β-In0.5Ga1.5O3/β-Al0.75Ga1.25O3 on β-Al0.5In0.5GaO3(010) / an ML model of a dielectric-dependent hybrid+SOC (remark: this method failed a lab check) / valence band lineup (β-In₀.₅Ga₁.₅O₃ measured from β-Al₀.₇₅Ga₁.₂₅O₃) -0.04 eV
S₄SbTl₃ [P1̄] / ML-r²SCAN+rVV10 (remark: without LO-TO splitting) / highest phonon wavenumber at q = 0 (without LO–TO splitting) 364 cm^-1